formula, space group, method, estimated bandgap energy [eV]
ScTi4Be7Os4, P4/mmm, ML-r²SCAN+rVV10, 0.00